Approximate values from a learned model for real and hypothetical materials (not simulated directly).

With ML-r2SCAN+rVV10 with HSE06 band edges, we obtain for Pb(111) on KCl(001) (rock salt structure) an electron barrier height of 2.89 eV.
With ML-r2SCAN+rVV10 with HSE06 band edges, we obtain for the Ga(010)/ZrO2-terminated BaZrO3(001) interface an electron barrier height of 1.49 eV.
With ML-r2SCAN+rVV10 with HSE06 band edges, we obtain for the CuZn(110)/rutile-type TiO2(101) interface an electron barrier height of 0.41 eV.
With ML-r2SCAN+rVV10 with HSE06 band edges, we obtain for Ca(111) on BeAl2O4(100) (olivine structure) an electron barrier height of 3.52 eV.